Estimated by a model fitted to DFT

formula	theory	remark	W_sep [J m-2]
BiO2 (111)/hexagonal GaN (10-10) junction	estimated r2SCAN+rVV10	-	1.98
Ta3Al2C (110)/BaZrO3 (110) junction	estimated r2SCAN+rVV10	this method failed a lab check: work of separation	1.92
Sr2Ru3O10 (100)/Co2MnSi (110) junction	estimated r2SCAN+rVV10	-	2.16
Pd3Sn (100)/Te (10-10) junction	estimated r2SCAN+rVV10	this method failed a lab check: work of separation	2.2
WN (10-10)/BeS (110) junction	estimated r2SCAN+rVV10	this method failed a lab check: work of separation	0.36
In (001)/DyCl3 (001) junction	estimated r2SCAN+rVV10	this method failed a lab check: work of separation	0.38
Zr3AlN (021)/InAs (100) junction	estimated r2SCAN+rVV10	this method failed a lab check: work of separation	2.54
NbP (001)/Mo5Si3 (100) junction	estimated r2SCAN+rVV10	-	4.57
Al5C3N (0001)/Ta3N5 (110) junction	estimated r2SCAN+rVV10	-	1.63
Bi2O2Te (103)/TlBr (110) junction	estimated r2SCAN+rVV10	-	0.44
P6/mmm YCo5(0001) on R-3 ZnTiO3(0001)	estimated r2SCAN+rVV10	this method failed a lab check: work of separation	2.08
RuS2 (100)/ZnSe (100) junction	estimated r2SCAN+rVV10	-	1.09
P63/mmc Mg(10-11) on C2 Ni5Ge3(110)	estimated r2SCAN+rVV10	-	2.42
TaO2 (100)/LuPO4 (110) junction	estimated r2SCAN+rVV10	this method failed a lab check: work of separation	2.09
NiMnSb (100)/TaSi2 (0001) junction	estimated r2SCAN+rVV10	-	3.75
Li3N (10-10)/cubic ZrO2 (111) junction	estimated r2SCAN+rVV10	-	0.71
I4/mcm Ni2B(101) on R-3m SrZrN2(10-14)	estimated r2SCAN+rVV10	this method failed a lab check: work of separation	2.35
La(001) on NiSi2(111) (fluorite structure)	estimated r2SCAN+rVV10	this method has passed no lab check, and failed one on pairs that react	2.95
P63/mmc Mo2GaC(0001) on Pm-3m ScPt(111)	estimated r2SCAN+rVV10	-	3.83
I4/mcm W2B(001) on R-3m Ba2NF(10-14)	estimated r2SCAN+rVV10	this method failed a lab check: work of separation	2.09
monoclinic MoO2 (10-1)/Ta (111) junction	estimated r2SCAN+rVV10	-	3.44
InGaSb2 (001) [zincblende (100)]/Cu2HgGeS4 (110) junction	estimated r2SCAN+rVV10	-	0.8
Cu2ZnSnS4 (001)/K3OI (100) junction	estimated r2SCAN+rVV10	-	1.44
ZrGeTe4 (010)/CdSnP2 (100) junction	estimated r2SCAN+rVV10	-	0.43